Output of a DFT surrogate for materials that may not exist (not first-principles results)

| crystal | space group | theory | shear modulus [GPa] |
|---|---|---|---|
| Bi14Te13S8 | #148 | ML-DFT-r2SCAN | 14.9 |